crystal  theory  remark  Ec(second layer) - Ec(first layer) [eV]
GaAs0.5625Sb0.4375–In0.1875Al0.1875Ga0.625As heterointerface on a (001) AlAs substrate  ML-HSE06 + spin-orbit coupling  this method failed a lab check  -0.17
In0.8125Ga0.1875As0.6875P0.3125/In0.1875Al0.3125Ga0.5As on InP(001)  ML-HSE06 + spin-orbit coupling  this method failed a lab check  0.42
GaSb–Zn0.5Cd0.5Te heterointerface on a (110) GaSb substrate  ML-HSE06 + spin-orbit coupling  this method failed a lab check  0.36
Si0.75Ge0.25–Si0.3125Ge0.6875 heterointerface on a (001) Si0.5Ge0.5 substrate  ML-HSE06 + spin-orbit coupling  this method failed a lab check  0.36
In0.625Ga0.375As–In0.75Ga0.25As0.875P0.125 heterointerface on a (001) GaSb substrate  ML-HSE06 + spin-orbit coupling  this method failed a lab check  0.05
MgSe0.625Te0.375–InAs0.75Sb0.25 heterointerface on a (001) GaAs0.125Sb0.875 substrate  ML-HSE06 + spin-orbit coupling  this method failed a lab check  -1.36
AlAs0.625P0.375–In0.375Ga0.625As0.5625P0.4375 heterointerface on a (001) GaAs substrate  ML-HSE06 + spin-orbit coupling  this method failed a lab check  -0.02
In0.1875Al0.25Ga0.5625As–Si0.71875Ge0.28125 heterointerface on a (001) Si0.25Ge0.75 substrate  ML-HSE06 + spin-orbit coupling  this method failed a lab check  -0.47
ZnS0.625Te0.375–Zn0.25Mg0.75S0.375Se0.625 heterointerface on a (110) Ge substrate  ML-HSE06 + spin-orbit coupling  this method failed a lab check  0.23
In0.4375Ga0.5625As/Hg0.5Zn0.5S0.9375Se0.0625 on AlAs0.875Sb0.125(001)  ML-HSE06 + spin-orbit coupling  this method failed a lab check  -0.30
AlAs0.0625P0.9375–Al0.625Ga0.375As0.5P0.5 heterointerface on a (001) GaP substrate  ML-HSE06 + spin-orbit coupling  this method failed a lab check  0.27
In0.5Al0.5P–In0.6875Al0.3125As heterointerface on a (001) InP substrate  ML-HSE06 + spin-orbit coupling  this method failed a lab check  -0.35